* Ca3BiO3Br3 (Pnma), at 300 K: ML-DFT (r2SCAN) lattice thermal conductivity κl in the absence of isotopic disorder 0.89 W/mK
* K2Ag2PuS4 (C2/m): ML-r2SCAN+rVV10 directionally averaged lattice thermal conductivity κl at 300 K for a monoisotopic composition (Peierls–Boltzmann equation, r2SCAN) 1.08 W/mK
* Ca3Cu2HgTe3Se2 (Pmc21), at 300 K: ML-DFT (r2SCAN) lattice thermal conductivity κl in the absence of isotopic disorder 0.65 W/mK
* Sc2Zr3S9 (Cmce), at 300 K: ML-r2SCAN+rVV10 lattice thermal conductivity κl in the absence of isotopic disorder 4.4 W/mK